Surrogate-model predictions

crystal & symmetry & case & method & result \\
\hline
crystalline InGaZnO4, with Ga and Zn ordered in rows & - & nearest-neighbor pair of Hf in place of one In atom and substitutional Al on the Ga sublattice & surrogate HSE06 & binding energy of the +1 complex 0.06 eV \\
m-HfO2 & - & complex of one Ba atom in place of a host Hf atom and Te substituting for O at nearest-neighbour separation & ML-predicted HSE06 & defect-pair binding energy for Ba_Hf(0) + Te_O(+4) → Ba_Hf–Te_O(+4) 3.94 eV \\
bixbyite In2O3 & Ia-3 & Se_O-Zr_In complex & estimated HSE06 & equilibrium binding energy at mid-gap -0.17 eV \\
diamond-cubic Ge & - & Sb on the Ge sublattice immediately neighbouring the Cr_i defect & ML-HSE06 & binding energy for E_F pinned at the conduction band's bottom 0.15 eV \\
zinc-blende ZnSe & - & complex of arsenic in place of one selenium atom and lithium at a zinc site & surrogate HSE06 & binding energy (positive if they attract) (As_Se(+1) + Li_Zn(-1) → As_Se–Li_Zn(0)) 0.73 eV \\
theta-Al2O3 & - & complex of a Nb atom occupying an Al site and a Nb_Al substitution & ML-HSE06 & fixed-charge binding energy for Nb_Al(0) + Nb_Al(+1) → Nb_Al–Nb_Al(+1) 0.75 eV \\
β-Ga2O3 & - & Zn at a site normally held by Ga immediately neighbouring Ge occupying one Ga site & ML-HSE06 & complex binding energy for total charge +1 0.15 eV \\
C & Fd-3m & S_C substitution paired with a Mn atom at an interstitial site & surrogate HSE06 & binding energy of the complex formed via S_C(+1) + Mn_i(+1) → S_C–Mn_i(+2) 0.17 eV \\